Estimated by a model fitted to DFT

Formula, Method, Remark, Work of separation [J/m²]
Ni(001) on Ta2B(101) (CuAl2 structure), ML-r2SCAN+rVV10, "this method has passed no lab check, and failed one on pairs that react", 5
P4/mmm FePt(101) on R-3m TlBiS2(0001), ML-r2SCAN+rVV10, this method failed a lab check: work of separation, 0.7
film of Y2C3(110) (I-43d) on LaCuOSe(102) (P4/nmm), ML-r2SCAN+rVV10, this method failed a lab check: work of separation, 1.5
film of YbIn(100) (Pm-3m) on IrGe(011) (Pnma), ML-r2SCAN+rVV10, -, 2.8
film of NiSb(10-10) (P6_3/mmc) on Cr3C(011) (Pnma), ML-r2SCAN+rVV10, -, 3
film of ScS(100) (Fm-3m) on Pd(111) (Fm-3m), ML-r2SCAN+rVV10, -, 3.1
film of Gd2BiO2(101) (I4/mmm) on FePt(001) (P4/mmm), ML-r2SCAN+rVV10, -, 2.4
film of Rh(110) (Fm-3m) on Co2FeAl(110) (Fm-3m), ML-r2SCAN+rVV10, -, 4.3